Approximate values from a learned model:

Calculations on Ba1 H1 I3 O9 [P2_1/c] with ML-r2SCAN+rVV10 yield a bulk modulus of 35.6 GPa. Calculations on the (100) surface of Li2CdNi12O24 [C2/c] with ML-r2SCAN meta-GGA yield an ionization energy of 5.84 eV.